# Properties predicted by machine learning

Q: What does ML-r²SCAN give for the (11-1) surface of monoclinic Nd2Th2Cu2Rh (space group Pm, No. 6)?
A: The work function φ is 3.07 eV.